These calculated values have been blurred a little, so none is exact

1. BN (P63/mmc), As migration by the interstitial mechanism, hexagonal, charge +1, unpaired electrons: 2: approximate r2SCAN migration barrier (within the (0 0 1) plane) 0.1 eV
2. alpha-Al2O3 (R-3c), Ca on Al's site next to Si on Al's site: approximate HSE06 binding energy (positive if they attract) (between neutral defects) 7.26 eV
3. zinc-blende gallium monophosphide (F4̄3m, no. 216), interstitial Ta (Taᵢ) diffusion, +2 charge state, unpaired electrons: 3: approximate r2SCAN (remark: If the spin changes on the way, to 1 unpaired electrons, the barrier in r2SCAN could be as low as 1.89 eV; If the spin changes on the way, to 1 unpaired electrons, the barrier in HSE06 could be as low as 2.06 eV) migration barrier (in all three dimensions) 2.29 eV
4. baddeleyite-type hafnium(IV) oxide, complex of interstitial H and an In substitutional on Hf: approximate HSE06 transition level above valence band (0/-2) 4.73 eV
5. wurtzite zinc monoxide (P6₃mc, no. 186), interstitial P (Pᵢ) diffusion, +3 charge state: approximate r2SCAN (remark: In r2SCAN a form with the displaced host atom further from the guest, or the host further rearranged, lies up to 0.3 eV below the lowest compact form; At the lowest form or the saddle a carrier is only weakly bound, and spreads over much of the supercell) migration barrier (within the (0 0 1) plane) 1.4 eV
6. α-quartz silicon(IV) oxide, complex of interstitial K and a C substitutional on O: approximate HSE06 (remark: C_O–K_i(+2) may not be converged) binding energy (positive if they attract) (C_O(+1) + K_i(+1) → C_O–K_i(+2)) -0.18 eV
7. cubic cadmium(II) telluride, complex of an As substitutional on Te and an As substitutional on Te: approximate HSE06 (remark: the host may rearrange around As_Te–As_Te(0)) binding energy (positive if they attract) (between neutral defects) 0.16 eV
8. c-diindium trioxide, complex of a C substitutional on O and a C substitutional on O: approximate HSE06 (remark: a level of C_O–C_O may be missing) binding energy (positive if they attract) (between neutral defects) 5.63 eV
9. anatase titanium(IV) oxide, complex of a vacancy on the O sublattice and a Nb substitutional on Ti: approximate HSE06 (remark: at or just beyond a band edge in HSE06) transition level below conduction band (+3/+2) -0.05 eV
10. 2H-aluminium nitride, complex of a vacancy on the Al sublattice and a Be substitutional on Al: approximate HSE06 (remark: Be_Al–v_Al can rearrange into a lower defect; v_Al can rearrange into a lower defect) binding energy (positive if they attract) (Be_Al(-1) + v_Al(0) → Be_Al–v_Al(-1)) 0.38 eV
11. 2H-moly disulfide, complex of a Cl substitutional on S and a Cl substitutional on S: approximate HSE06 (remark: at or just beyond a band edge in HSE06) transition level above valence band (0/-1) 1.32 eV
12. 4H-carborundum (P6₃mc, no. 186), complex of interstitial O and a Ga substitutional on Si: approximate HSE06 transition level above valence band (+1/0) 0.49 eV
13. diamond cubic Si (Fd-3m), Au on Si's site next to interstitial Mn: approximate HSE06 binding energy (positive if they attract) (Au_Si(0) + Mn_i(+1) → Au_Si–Mn_i(+1)) 1.29 eV
14. hafnium zirconate (HfZrO₄) (Pc, no. 7), complex of a La substitutional on Hf and a C substitutional on O, an ordered alloy: approximate HSE06 binding energy (positive if they attract) (C_O(0) + La_Hf(-1) → C_O–La_Hf(-1)) 1 eV
15. monoclinic gallium sesquioxide, complex of a S substitutional on O and a Hf substitutional on Ga: approximate HSE06 binding energy (positive if they attract) (between neutral defects) -0.34 eV
16. monoclinic ZrO2 (P21/c), N on O's site next to Sr on Zr's site: approximate HSE06 binding energy (positive if they attract) (N_O(-1) + Sr_Zr(-2) → N_O–Sr_Zr(-3)) -0.78 eV
17. orthorhombic disilicon dinitride oxide (Cmc2₁, no. 36), interstitial Cr (Crᵢ) diffusion, +1 charge state, unpaired electrons: 5: approximate r2SCAN migration barrier (along [0 0 1]) 0.23 eV
18. B1 magnesium monoxide, complex of a Na substitutional on Mg and a Na substitutional on Mg: approximate HSE06 binding energy (positive if they attract) (Na_Mg(-1) + Na_Mg(-1) → Na_Mg–Na_Mg(-2)) -0.24 eV
19. rhombohedral lanthanum aluminium oxide (R3̄c, no. 167), complex of a vacancy on the La sublattice and a Si substitutional on Al: approximate HSE06 (remark: the host may rearrange around Si_Al–v_La(+2); a lower state of Si_Al–v_La(+2) may be missing; the host may rearrange around Si_Al–v_La(+1)) transition level above valence band (+2/+1) -0.19 eV
20. 2H-tungsten(IV) selenide (P6₃/mmc, no. 194), complex of a P substitutional on Se and a P substitutional on Se: approximate HSE06 (remark: P_Se–P_Se(0) has its parts in two layers; P_Se–P_Se(-1) has its parts in two layers) transition level above valence band (0/-1) -0.2 eV
21. zinc-blende gallium monoarsenide (F4̄3m, no. 216), complex of a vacancy on the Ga sublattice and a Zn substitutional on Ga: approximate HSE06 (remark: Zn_Ga–v_Ga can rearrange into a lower defect) transition level above valence band (-2/-3) 1.23 eV
22. wurtzite gallium mononitride (P6₃mc, no. 186), interstitial Al (Alᵢ) diffusion, +3 charge state: approximate HSE06 migration barrier (within the (0 0 1) plane) 1.17 eV
23. zircon-type ZrSiO₄, complex of a La substitutional on Zr and a F substitutional on O: approximate HSE06 (remark: F_O–La_Zr(-2) has rearranged away from the named sites; the host may rearrange around F_O–La_Zr(-2)) transition level above valence band (0/-2) 5.79 eV
24. ordered zinc-blende InGaAs₂ (P4̄m2, no. 115), interstitial Si (Siᵢ) diffusion, +2 charge state: approximate HSE06 migration barrier (within the (0 0 1) plane) 0.94 eV